ML estimates (not simulated directly):

| formula | space group | theory | reflectance (λ = 633 nm) [%] |
|---|---|---|---|
| BaSc2Pd9 | R-3m | ML-r2SCAN | 60.2 |